Crystal; Functional; Remark; Work of separation W_sep [J m-2]
Cu3Au(111) on MoB(112) (α-MoB structure); ML-r2SCAN+rVV10; this method failed a lab check; 3.24
Nb(110) on a Li-terminated LiAlO2(101) substrate; ML-r2SCAN+rVV10; this method failed a lab check; 1.16
Cu(001) on Pd-ended PdCoO2(0001) (delafossite structure); ML-r2SCAN+rVV10; this method failed a lab check; 4.20
TiN(001) on In2O3(0001) (corundum structure); ML-r2SCAN+rVV10; this method failed a lab check; 1.30
Mo(110) on a LiNbO3(11−20) substrate; ML-r2SCAN+rVV10; this method failed a lab check; 2.13
NiAl(110) on Zr-ended CaZrO3(010) (orthorhombic perovskite structure); ML-r2SCAN+rVV10; this method failed a lab check; 1.34
Ti(0001) on a Nb2O5(111) substrate; ML-r2SCAN+rVV10; this method failed a lab check; 3.93
Os(0001) on an Al-terminated LiAlO2(101) substrate; ML-r2SCAN+rVV10; this method failed a lab check; 1.76
Ir(111) on NbSi2(11−21) (C40 structure); ML-r2SCAN+rVV10; this method failed a lab check; 4.86
Pt3Sn(111) on TaB(111) (CrB structure); ML-r2SCAN+rVV10; this method failed a lab check; 3.94
Tl(0001) on a B-terminated MoB2(0001) substrate; ML-r2SCAN+rVV10; this method failed a lab check; 1.52
In(101) on a Ca-terminated CaSnO3(010) substrate; ML-r2SCAN+rVV10; this method failed a lab check; 0.71
Pt(111) on an OsB2(110) substrate; ML-r2SCAN+rVV10; this method failed a lab check; 4.14
Al(111) on ZrO2(−111) (baddeleyite structure); ML-r2SCAN+rVV10; this method failed a lab check; 1.10
Ba(110) on a Mo2C(110) substrate; ML-r2SCAN+rVV10; this method failed a lab check; 2.17
Pb(111) on SrMoO3(110) (cubic perovskite structure); ML-r2SCAN+rVV10; this method failed a lab check; 0.76
W(110) on a polar orthorhombic hafnia-structured ZrO2(210) substrate; ML-r2SCAN+rVV10; this method failed a lab check; 1.71
CoAl(110) on an α-cristobalite-structured SiO2(001) substrate; ML-r2SCAN+rVV10; this method failed a lab check; 1.96
CoAl(110) on B-ended ReB2(0001) (rhenium diboride structure); ML-r2SCAN+rVV10; this method failed a lab check; 3.34
La(111) on a C-terminated WC(0001) substrate; ML-r2SCAN+rVV10; this method failed a lab check; 4.93
Os(0001) on an Y2SiO5(001) substrate; ML-r2SCAN+rVV10; this method failed a lab check; 1.11
Cu(001) on a LaGaO3(010) substrate; ML-r2SCAN+rVV10; this method failed a lab check; 2.05
Rh(001) on a Ta-terminated ε-TaN-structured TaN(0001) substrate; ML-r2SCAN+rVV10; this method failed a lab check; 6.59
Mg(0001) on a V-terminated V3Si(001) substrate; ML-r2SCAN+rVV10; this method failed a lab check; 2.29
Re(0001) on TaSi2(0001) (C40 structure); ML-r2SCAN+rVV10; this method failed a lab check; 5.30
Pb(001) on a Ta2O5(110) substrate; ML-r2SCAN+rVV10; this method failed a lab check; 0.51
Pt(001) on NbC(110) (rock salt structure); ML-r2SCAN+rVV10; this method failed a lab check; 4.71
Pb(111) on a Ta2O5(100) substrate; ML-r2SCAN+rVV10; this method failed a lab check; 0.41
Ba(110) on TiSi2(010) (C49 structure); ML-r2SCAN+rVV10; this method failed a lab check; 1.76
Tl(0001) on a MoSi-terminated Mo3Si(001) substrate; ML-r2SCAN+rVV10; this method failed a lab check; 1.80
CuPd(110) on a BaO-terminated BaSnO3(001) substrate; ML-r2SCAN+rVV10; this method failed a lab check; 0.86
Cd(0001) on an AlF3(01−12) substrate; ML-r2SCAN+rVV10; this method failed a lab check; 0.27